Estimated by a model fitted to DFT

Within estimated HSE06, the Na interstitial directly beside the Si monovacancy in diamond cubic Si (remark: shallow levels aren't counted) is found to have a thermodynamic -1/-2 level above the valence band of 1 eV.
Within ML-estimated hybrid DFT (HSE06), B on Ga's site next to interstitial vanadium (V, which isn't a vacancy) in zinc-blende GaAs (F-43m) (remark: shallow levels aren't counted) is found to have a (+2/+1) double donor level above the valence band of 0.44 eV.
Within ML-estimated HSE06, Hf on Ga's site next to interstitial N in α-GaN (remark: shallow levels aren't counted) is found to have a location of ε(+1/0) above the valence band edge of 1.7 eV.
Within ML-estimated HSE06, a single Ba atom replacing Ga directly beside the P-on-O substitution in β-Ga2O3 (C2/m) (remark: shallow levels aren't counted) is found to have a position of the +4/+2 level above the VBM of 1.9 eV.
Cl replacing a C atom next to a Be atom at an interstitial site in 4H-SiC was studied in ML-estimated HSE06 (remark: shallow levels aren't counted), where its thermodynamic charge transition level (+3/+2) from the valence band equals 1.59 eV.
A single F atom replacing O as a nearest neighbour of a single O vacancy in rock-salt MgO was studied in estimated HSE06 (remark: shallow levels aren't counted), where its ε(+1/0) referenced to the valence band edge equals 6.43 eV.
C on Si's site next to S on O's site in HfSiO4 (I41/amd) was studied in ML-HSE06 (remark: shallow levels aren't counted), where its +4/+2 level, VBM-referenced equals 1.19 eV.
The 1NN complex of the Fe_Al substitutional defect with the V_O defect in α-Al2O3 was studied in surrogate HSE06 (remark: shallow levels aren't counted), where its transition level for -1/-2 relative to the VBM equals 7.07 eV.
Within surrogate HSE06, a complex of As replacing a Se atom and a N atom occupying a Se site in zinc-blende ZnSe (F-43m) (remark: shallow levels aren't counted) is found to have a thermodynamic 0/-2 level above the valence band of 0.89 eV.
Within surrogate HSE06, Ga on the Ge sublattice paired with one P atom in place of a host Ge atom at nearest-neighbour distance in rutile GeO2 (P42/mnm) (remark: shallow levels aren't counted) is found to have a +1/0 charge-state transition energy above the VBM of 0.04 eV.
Sr on the Ti sublattice and the Fe interstitial on neighbouring sites in rutile (TiO2) was studied in ML-HSE06 (remark: shallow levels aren't counted), where its ε(+3/+1) − E_V equals 0.52 eV.
An oxygen interstitial adjacent to the vanadium interstitial in monoclinic hafnium oxide was studied in ML-predicted HSE06 (remark: shallow levels aren't counted), where its transition level above valence band (0/-1) equals 3.87 eV.
Within ML-HSE06, W at a site normally held by Zr adjacent to Cu at a site normally held by Zr in monoclinic ZrO2 (P21/c) (remark: shallow levels aren't counted) is found to have a thermodynamic 0/-1 level above the valence band of 2.74 eV.
Sn on the Ce sublattice with Sr on the Ce sublattice as its nearest neighbour in ceria (CeO2) was studied in surrogate HSE06 (remark: shallow levels aren't counted), where its transition level above valence band (-1/-2) equals 1.05 eV.
Within surrogate HSE06, one Be atom in an interstitial position in the first coordination shell of the F_O substitutional defect in quartz (SiO2) (P3221) (remark: shallow levels aren't counted) is found to have a transition level above valence band (+3/+1) of 2.37 eV.
A vacancy of N next to interstitial Li in β-Si3N4 was studied in estimated HSE06 (remark: shallow levels aren't counted), where its transition level above valence band (+2/0) equals 1.82 eV.
The S-on-Ge substitution adjacent to an interstitial H atom in SiGe, ordered as zinc blende (the real alloy is random) was studied in ML-HSE06 (remark: shallow levels aren't counted), where its transition level for 0/-1 relative to the VBM equals 1.05 eV.
The nearest-neighbour configuration of one Sb atom in place of a host Zn atom and the Zn monovacancy in wurtzite ZnO was studied in surrogate HSE06 (remark: shallow levels aren't counted), where its ε(+2/+1) − E_V equals 0.11 eV.
The 1NN complex of O at a site normally held by N with a single Mo atom replacing Al in wurtzite AlN was studied in ML-estimated HSE06 (remark: shallow levels aren't counted), where its +1/0 thermodynamic level (from VBM) equals 3.71 eV.
Substitutional Se on the O site and the O_i defect on neighbouring sites in bixbyite Y2O3 was studied in surrogate HSE06 (remark: shallow levels aren't counted), where its location of ε(+4/+2) above the valence band edge equals 0.3 eV.
The 1NN complex of one Ga atom in place of a host F atom with an empty Ca lattice site in fluorite CaF2 was studied in ML-predicted HSE06 (remark: shallow levels aren't counted), where its transition level above valence band (+3/+2) equals 1.82 eV.
Within ML-estimated HSE06, Nb on the W sublattice and substitutional Zn on the W site side by side in 2H-WSe2 (remark: shallow levels aren't counted) is found to have a position of the -1/-2 level above the VBM of 0.83 eV.
Within surrogate HSE06, the V_As-V_As pair in zinc-blende AlAs (remark: shallow levels aren't counted) is found to have a ε(0/-2) − E_V of 1.58 eV.
Within estimated HSE06, the V_Hf defect directly beside Sr on the Hf sublattice in Hf0.5Zr0.5O2 in hafnia's polar orthorhombic form, with Hf and Zr in alternate (001) planes (remark: shallow levels aren't counted) is found to have a 0/-2 charge-state transition energy above the VBM of 1.5 eV.